Neural-network predictions for known or invented materials

* Cu3Hg (space group P63/mmc): ML-DFT (r2SCAN) modulus of elasticity in shear 32 GPa
* (110) Bi1 Mg1 Sb1 Sr2 surface (space group Fm-3m, #225), from the bulk band edges: ML-hybrid DFT (HSE06) ionization energy 3.3 eV
* amorphous HfSiO4 with a largely disordered Pb3Ru overlayer, with 4.5 O/nm² at the interface: ML-DFT (r2SCAN) (remark: a learned potential made the glass; this method failed a lab check) EWF 4.8 eV
* As9 C10 Cu1 Nb6 Ta16 (space group P-6m2, #187): ML-DFT (r2SCAN) predicted bandgap energy 0.0 eV
* (0001) B6 Ho2 Os2 Sc1 Y1 surface (space group P3m1, #156): ML-DFT (r2SCAN) surface energy 1.9 J m⁻²
* B6 Hg3 Sc8 Ti3 (space group P4/mbm, #127): ML-DFT (r2SCAN) room-temperature resistivity 95 uOhm cm
* As6 Ba3 Ge4 (space group P21/m, #11): ML-r²SCAN+rVV10 electron band mass 0.4 m_0
* R-3 CrCl3(0001) on P41212 TeO2(110), fit 2: ML-r²SCAN+rVV10 with HSE06 band edges Ev(film) - Ev(substrate) -2.0 eV